Calculated results with some random noise added

compound  space group  case  method  remark  result
diamond cubic Si  Fd-3m  Bi atom occupying a Si site paired with Pt in place of one Si atom  approximate HSE06  -  binding energy (positive if they attract) (Bi_Si(+1) + Pt_Si(-1) → Bi_Si–Pt_Si(0)) 0.47 eV
monoclinic HfO2  -  Sn at a site normally held by Hf and a single S atom replacing O side by side  approximate HSE06  a level of S_O–Sn_Hf may be missing  stabilization energy of the pair in S_O(0) + Sn_Hf(-2) → S_O–Sn_Hf(-2) 0.72 eV
wurtzite GaN  P63mc  Ca_Ga-Zn_Ga complex  approximate HSE06  -  defect-pair binding energy for Ca_Ga(-1) + Zn_Ga(-1) → Ca_Ga–Zn_Ga(-2) -0.17 eV
4H-SiC  -  O occupying one C site immediately neighbouring interstitial F  approximate HSE06  -  complex binding energy with E_F at the valence band's top 1.33 eV